Estimates from a network trained on simulations for real and hypothetical materials.

[ML-r2SCAN+U] Mn2CoZrO6 [P21/c]: estimated smallest direct band-gap energy Eg,dir = 1.16 eV
[ML-r2SCAN meta-GGA] Sr2CuB3F15 [I2_13]: estimated smallest direct band-gap energy Eg,dir = 1.81 eV
[ML-HSE06 hybrid DFT] Fr2KScCl6 [Fm-3m]: estimated smallest direct band-gap energy Eg,dir = 5.80 eV
[ML-GW (G₀W₀@HSE06)] BaGeSe [P3m1]: estimated smallest direct band-gap energy Eg,dir = 1.14 eV
[ML-r2SCAN meta-GGA] Ni3Ru3NF24 [P2_1]: estimated smallest direct band-gap energy Eg,dir = 0.72 eV
[ML-r2SCAN+U+rVV10] CdMnH2Cl8 [C2/m]: estimated smallest direct band-gap energy Eg,dir = 1.08 eV
[ML-HSE06 hybrid DFT] Ca4SiAs4 [P-42_1c]: estimated smallest direct band-gap energy Eg,dir = 1.22 eV
[ML-GW (G₀W₀@r2SCAN)] C18H12Cl3OP [P-1]: estimated smallest direct band-gap energy Eg,dir = 5.36 eV
[ML-r2SCAN meta-GGA] K4B2O5 [C2/c]: estimated smallest direct band-gap energy Eg,dir = 4.02 eV
[ML-r2SCAN+rVV10] SnGa4S7 [Pmn2_1]: estimated smallest direct band-gap energy Eg,dir = 2.95 eV
[ML-HSE06 hybrid DFT] RbMn(CTe)2I [I4/mmm]: estimated smallest direct band-gap energy Eg,dir = 2.09 eV
[ML-HSE06 hybrid DFT] Na6CrO5Br [I-4m2]: estimated smallest direct band-gap energy Eg,dir = 2.33 eV
[ML-r2SCAN meta-GGA] Nd5O4(TeO3)2Cl3 [Pnma] (remark: 4f levels left out): estimated smallest direct band-gap energy Eg,dir = 4.19 eV
[ML-GW (G₀W₀@r2SCAN)] NaBi4Sb3S3O9 [P2_1]: estimated smallest direct band-gap energy Eg,dir = 2.74 eV
[ML-HSE06 hybrid DFT] C12H14ClN3 [P-1]: estimated smallest direct band-gap energy Eg,dir = 3.99 eV
[ML-optB88-vdW] ordered MgSe0.75S0.25 [Cmme]: estimated smallest direct band-gap energy Eg,dir = 2.45 eV